Values estimated by a neural network for known or invented materials (not simulated directly).

BaF<sub>48</sub>Pd<sub>8</sub>Zn<sub>7</sub> (P-1, no. 2) by ML-r²SCAN → estimated energy band gap 1.6 eV
Ni<sub>5</sub>Sc<sub>6</sub> (I4/mmm, no. 139) by ML-r²SCAN → estimated energy band gap 0.0 eV